amorphous Zr59Mg24B11N6 oxide | ML-r²SCAN+rVV10 (remark: a learned potential made the glass) | density 4.70 g/cm³
amorphous Si61Ga29La10 oxide | ML-r²SCAN+rVV10 (remark: a learned potential made the glass) | density 3.31 g/cm³